Estimates, from a fitted model

Columns: ML-estimated volume per atom [Å³]; ML-estimated melting point [kelvins]; ML-estimated Young's modulus [GPa]
KGeVO5, 14.36 1200 92
PrAs4O12Cl, 14.81 1100 72
CdV2B12S18O6F12, 16.79 670 25.4
Ca1.96Eu0.04Ge, 28.6 1600 54
Sc3As3Ru4, 15.96 1900 198
Ge0.99Si0.01O2, 11.61 1400 149
Gd0.67Lu0.33VO4, 13.51 1900 130
CuBrLaTa2O7, 14.36 1700 127
Ce3SiLiS7, 22.1 1700 78
V3I9Br2, 35.2 610 17.6
Ta2NiTe2H16Ir14Se4, 12.32 1100 111
MnK2H8Se2O12 (P2_1/c), 11.99 630 30.3
Tl2P2W2SO14, 14.86 960 55
CoGa2La (Cmmm), 19.61 1300 99
Al4PdEuSi2 (P4/mmm), 18.86 1400 120
V2Ga2IO9, 14.59 1200 76
Cu3SrGe4O12, 9.83 1500 278
Cr2SrGe2, 20.0 1500 100
Zr2Te2P, 24.5 1700 74
Mn2O9Ta2Zn2, 11.64 1700 152
Pt4Zn2Ce, 17.13 1600 146
AgSe2I2O3N2F3, 19.89 420 17.2
TbPS, 19.81 1900 133
Ag2ZnGe2S6, 21.5 1000 53
V7O2F4, 11.19 1700 144
Ta6VCs2Cl18, 24.5 950 33.1
Yb6SrSi7O24, 12.53 2100 175
BI3O4F10, 15.16 390 23.0
BiLi6RbO6, 11.02 1200 118
NaAgTe1.9S0.1, 27.9 780 23.9
C10OF7, 11.95 510 12.9
NdCrSi2, 17.85 1700 156